Calculated results with some random noise added

At the approximate HSE06 level, the nearest-neighbour configuration of the La-on-Hf substitution and the Ta-on-Hf substitution in monoclinic HfO2 shows a binding energy in the neutral charge state of 3.92 eV.

According to approximate HSE06, a complex of the O vacancy and a vacant O site in beta-Ga2O3 (remark: v_O–v_O(+4) has rearranged away from the named sites) has a (+4/+2) level measured from the valence band maximum of 2 eV.

At the approximate HSE06 level, the nearest-neighbour pair of the Sr_Zr substitutional defect and La on the Zr sublattice in m-ZrO2 shows a defect-pair binding energy for La_Zr(-1) + Sr_Zr(-2) → La_Zr–Sr_Zr(-3) of 0.03 eV.

At the approximate r2SCAN level, La(Al) diffusing via V(Al) carrying total charge -3 in wurtzite AlN shows an energy barrier for diffusion (excluding formation) (within the (0 0 1) plane) of 3.23 eV.